Estimated by a model fitted to DFT

polar orthorhombic HfO2, one O atom in an interstitial position paired with a vacancy left by a missing Hf atom at nearest-neighbour distance / surrogate HSE06 / complex binding energy, v_Hf(-4) + O_i(-2) → v_Hf–O_i(-6) -0.18 eV